film of VPt2 on InAlP2(110) by ML-r2SCAN meta-GGA → interfacial energy 0.52 J m⁻²
film of Nb2Se3 on AlGaN2(0001) by ML-r2SCAN meta-GGA → interfacial energy 1.40 J m⁻²
film of ZrNi3 on aluminum nitride (10-10) by ML-r2SCAN meta-GGA → interfacial energy 1.90 J m⁻²
film of ditantalum silicide on aluminum antimonide (110) by ML-r2SCAN meta-GGA → interfacial energy 1.50 J m⁻²
film of Ru2Si on InAlAs2(001) by ML-r2SCAN meta-GGA → interfacial energy 1.11 J m⁻²
film of chromium diphosphide on beryllium telluride (001) by ML-r2SCAN meta-GGA → interfacial energy 1.42 J m⁻²
film of ScPt3 on AlGaN2(0001) by ML-r2SCAN meta-GGA → interfacial energy 1.20 J m⁻²
film of Pd2B on zinc sulfide (110) by ML-r2SCAN meta-GGA → interfacial energy 1.00 J m⁻²
HfPd3 on β-Ga2O3(-201) by ML-r2SCAN meta-GGA → interfacial energy 0.20 J m⁻²
film of niobium disilicide on β-Ga2O3(-201) by ML-r2SCAN meta-GGA → interfacial energy 0.22 J m⁻²
film of niobium carbide on InGaAs2(001) by ML-r2SCAN meta-GGA → interfacial energy 0.87 J m⁻²
film of MgRh on cadmium selenide (10-10) by ML-r2SCAN meta-GGA → interfacial energy 0.01 J m⁻²
AuGa2 on ZnO(10-10) by ML-r2SCAN meta-GGA → interfacial energy 0.67 J m⁻²
film of Au3In on diamond(110) by ML-r2SCAN meta-GGA → interfacial energy 4.45 J m⁻²
ScRh on BAs(110) by ML-r2SCAN meta-GGA → interfacial energy 0.62 J m⁻²
film of IrGa on 4H-SiC(000-1) by ML-r2SCAN meta-GGA → interfacial energy 1.01 J m⁻²